Estimates for ideal, clean interfaces

1. P-31m Ta2N (11-2-1)/I4_1/amd Sn (100) interface: ML-predicted r2SCAN+rVV10 work of separation 2.41 J/m^2
2. R-3m PtCoO2 (01-12)/P6_222 TaGe2 (10-11) interface: ML-predicted r2SCAN+rVV10 work of separation 2.21 J/m^2
3. Im-3m Mo (110)/P6_3/mmc Re (10-10) interface: ML-predicted r2SCAN+rVV10 work of separation 5.69 J/m^2
4. Fm-3m K2Te (111)/P-3m1 Mg3Sb2 (0001) interface: ML-predicted r2SCAN+rVV10 work of separation 0.68 J/m^2
5. Pm-3n V3Ge(111) on R-3c InF3(01-12): ML-predicted r2SCAN+rVV10 (remark: this method failed a lab check: work of separation) work of separation 2.08 J/m^2
6. P213 RhSi(100) on Pbcn AlTaO4(010): ML-predicted r2SCAN+rVV10 (remark: this method failed a lab check: work of separation) work of separation 1.47 J/m^2
7. P-3m1 PtTe2 (0001)/Pmmn Cu3Ge (001) interface: ML-predicted r2SCAN+rVV10 work of separation 1.05 J/m^2
8. Fm-3m Au (110)/Pm-3m MgAu (110) interface: ML-predicted r2SCAN+rVV10 work of separation 2.38 J/m^2
9. P6_422 TaSi2 (10-11)/Pm-3m PrHg (111) interface: ML-predicted r2SCAN+rVV10 work of separation 2.57 J/m^2
10. R-3 TiNb3O6 (10-11)/C2/m AlNbO4 (110) interface: ML-predicted r2SCAN+rVV10 work of separation 2.66 J/m^2
11. P21/m In6S7(100) on Pnma LaAsTe(001): ML-predicted r2SCAN+rVV10 work of separation 0.77 J/m^2
12. Fm-3m Al (110)/Fm-3m Co2FeAl (100) interface: ML-predicted r2SCAN+rVV10 work of separation 4.64 J/m^2
13. I-42d ZnCN2 (110)/R-3 CaSnO3 (01-12) interface: ML-predicted r2SCAN+rVV10 work of separation 0.79 J/m^2
14. I4_1md NbP (101)/R-3m NaRhO2 (10-14) interface: ML-predicted r2SCAN+rVV10 (remark: this method failed a lab check: work of separation) work of separation 2.04 J/m^2
15. Fm-3m Ag(100) on I-4 Ni3P(100): ML-predicted r2SCAN+rVV10 work of separation 2.28 J/m^2
16. C2/m CuAl (001)/Pm-3m NbO (110) interface: ML-predicted r2SCAN+rVV10 work of separation 2.58 J/m^2
17. Pmc2_1 AlGaN2 (100) [wurtzite (11-20)]/P-3m1 Er2O2Se (0001) interface: ML-predicted r2SCAN+rVV10 work of separation 1.92 J/m^2
18. Fm-3m Au (111)/P6/mmm YCo5 (10-10) interface: ML-predicted r2SCAN+rVV10 work of separation 2.95 J/m^2
19. Fm-3m ScS (100)/P4/mbm YB4 (001) interface: ML-predicted r2SCAN+rVV10 work of separation 3.14 J/m^2
20. P63/mmc Zr3Al3C5(0001) on Pm-3m Pd3Sn(111): ML-predicted r2SCAN+rVV10 work of separation 3.24 J/m^2
21. P63/mmc Co(0001) on I4/mmm Mn2Au(103): ML-predicted r2SCAN+rVV10 work of separation 3.69 J/m^2
22. Pm-3m ScPd3 (111)/P4_12_12 Ti5Si4 (001) interface: ML-predicted r2SCAN+rVV10 work of separation 3.33 J/m^2
23. P6_3/mmc Tc (10-11)/Fm-3m Ac (100) interface: ML-predicted r2SCAN+rVV10 work of separation 3.01 J/m^2
24. P-3m1 Ta2C(0001) on Im-3m W(110): ML-predicted r2SCAN+rVV10 work of separation 6.03 J/m^2